A fitted model's guesses for materials that may not exist (not calculations).

Hf6Sn4As2Ir3 in P4/m, No. 83 was studied in ML-r²SCAN, where its shear modulus equals 57 GPa. Within ML-r2SCAN+rVV10, SiO2–Al2O3–CaO–B2O3 glass (56.8 mol% SiO2, 15.4 mol% Al2O3, 19.8 mol% CaO, 8 mol% B2O3) (remark: a learned potential made the glass) is found to have a formation energy of -3.05 eV per atom. vanadium in palladium at 700 K was studied in ML-r²SCAN, where its grain-boundary segregation free energy ΔG_seg equals -0.08 eV. the interface of In0.75Al0.1875Ga0.0625As with InAs0.375P0.625 on GaSb(001) was studied in ML-HSE06 + SOC (remark: this method failed a lab check), where its valence band discontinuity ΔE_v (positive if higher in In0.75Al0.1875Ga0.0625As) equals 0.12 eV. Within ML-r2SCAN+rVV10, BiHfS in C2/m, No. 12 is found to have a predicted electronic band gap of 0.00 eV. Within an ML model of a learned potential, Ge33As25S42 glass (at.%) is found to have a ρ of 3.62 g cm⁻³. the cubic K2PdCl6(100)/orthorhombic MgSiN2(010) heterointerface was studied in ML-r2SCAN+rVV10 with HSE06 band edges, where its valence band discontinuity ΔE_v (positive if higher in K2PdCl6) equals -0.88 eV. Within ML-r2SCAN+rVV10, PbCl4 in I4/mmm, No. 139 is found to have an effective mass (holes) of 2.55 m0.